| crystal | space group | theory | predicted energy band gap [eV] |
|---|---|---|---|
| I₂Pb₂Te | P3̄m1, no. 164 | ML-HSE | 1.96 |
| Al₄BaCaN₈Si₂ | P2₁, no. 4 | an ML model of an optimally tuned hybrid | 5.27 |
| B₆KSi₂Zr₂ | P3̄m1, no. 164 | ML-HSE | 0.00 |
| Sr2(NO3)(OLi)3 | P-62m | ML-HSE | 3.56 |
| Cs₂NbSTe₂ | C2/m, no. 12 | ML-HSE | 1.75 |
| FInN | Ama2, no. 40 | ML-HSE | 2.27 |
| Sc4BaN2 | Cmcm | ML-HSE | 0.00 |
| Au₂F₈Mg | P2₁/c, no. 14 | ML-HSE | 4.19 |
| Ba₂Cs₂PSb | P3̄m1, no. 164 | ML-HSE | 1.25 |
| CaPtSiO5 | C2/c | ML-DD-r2SCANH with spin-orbit coupling | 2.75 |
| Fe₁₀In₂O₂₀Si₃ | Cc, no. 9 | ML-HSE | 1.55 |
| BiCs₃Ge₈ | Imm2, no. 44 | ML-G0W0 with spin-orbit coupling | 1.95 |
| Ba2Al2SiO7 | P21 | ML-HSE | 5.89 |
| HIn₂P₂S₃Tl | P2₁/c, no. 14 | ML-HSE | 1.91 |
| C₆H₁₆O₄RuZr | P1̄, no. 2 | ML-HSE | 4.57 |
| BiPSb | P1̄, no. 2 | ML-HSE | 0.00 |